Re(0001)/sinoite-type Si2N2O(110) by ML-r²SCAN+rVV10 with HSE06 band edges -> n-type Schottky barrier 4.1 eV
amorphous SiAlON (26.3 at.% Si, 11.3 at.% Al, 48 at.% O and 14.4 at.% N) by ML-r²SCAN+rVV10 (remark: a learned potential made the glass) -> ΔE_form -2.5 eV atom⁻¹